Values estimated by a neural network (not simulated directly)

We ran ML-r2SCAN on CrMn2C [C2/c] and found that its predicted bandgap energy is 0.00 eV.